In place of calculations or measurements, all entries below give a machine-learned model's estimate of what the named method would yield. Some random noise has been added.

Based on surrogate HSE06, the neutral complex binding energy for the defect formed when a vacancy left by a missing N atom captures an extra Mo atom between lattice sites in cubic BN is estimated at 7.5 eV.
The surrogate r2SCAN+rVV10 relaxed work of separation (impurity left on the energetically preferred surface) for a layer of La(111) on a substrate of anti-rutile-type Ti2N(101) with O impurities at 1.3e15 cm⁻² sandwiched between them (remark: this method has passed no lab check, and failed one on pairs that react) is about 2.34 J/m2.
Based on surrogate HSE06, the neutral-state binding energy for the first-neighbour pair formed by an extra Hf atom between lattice sites and S on the Si sublattice in SiGe, ordered as zinc blende (the real alloy is random) is estimated at 1.7 eV.
The surrogate r2SCAN data give the relaxed interfacial work of separation for the Pt(001)/IrO2(100) (rutile structure) interface with 0.36 ML of C (remark: not checked against measurements) as 1.77 J/m2.
Turning to the complex formed when Zn at an interstitial site joins a single N2V defect in Si (Fd-3m), the surrogate HSE06 attachment energy (one extra neutral interstitial joining a neutral cluster, positive if bound) amounts to about 3.7 eV.
